Read every value below as a machine-learned estimate of what the stated method would give, not as a calculation or measurement. Some random noise has been added.

Note that the ML-predicted r2SCAN interfacial segregation energy for substitutional Ga where Nb meets Si(110) (remark: an idealized interface) is -0.87 eV.
Evaluating the segregation energy (negative when the best interface site is more stable than a site inside the semiconductor) for the Fe_i defect located at the SiGe(001)/Mo2C boundary (remark: an idealized interface) with ML-predicted r2SCAN gives about -2.34 eV.
Within ML-predicted r2SCAN, the interfacial segregation energy (energy at the preferred interface site, taking the semiconductor interior as zero) for Se substituting for Si at the interface that Si(110) forms with Hf5Ge3 (remark: an idealized interface) comes to about -2.75 eV.
Here the interfacial segregation energy (energy at the preferred interface site, taking the semiconductor interior as zero) for a single Au interstitial at the interface that Si(001) forms with amorphous AlO1.29N0.14 (remark: an idealized interface; a learned potential made the glass) is given by ML-predicted r2SCAN as -1.3 eV.
For the segregation energy (final minus initial energy as the dopant leaves the semiconductor interior for the best interface site) for the NiSi2/SiGe(110) heterointerface hosting S on a host lattice site (remark: an idealized interface), the ML-predicted r2SCAN value is -1.57 eV.
